Estimates, from a fitted model

# ML-estimated volume per atom [Å³]; ML-estimated Debye temperature [kelvin]
FeBr7S = 31.7 123
KHoHI3O10 = 15.32 239
Cs3Fe2S4 = 31.1 173
Sr2GdSbS5 = 25.0 258
CaV0.83W0.17O3 = 11.07 567
NaGdAs2H2CO7 = 12.66 332
MnH5Hf5Cl3 = 13.82 310
Ce4GaPS9 = 23.3 282